Predictions of a model fitted to DFT for possibly hypothetical materials (not simulated directly):

ML-r2SCAN+U run on Fe2S5Te in P21/c, (1 1 -1)-oriented surface, from the bulk band edges finished: ionization energy = 5.51 eV